Estimated by a model fitted to DFT

formula  method  remark  separation work [J/m²]
film of Cu(111) on PtS(001)  ML-r2SCAN+rVV10  this method failed a lab check: work of separation  1.59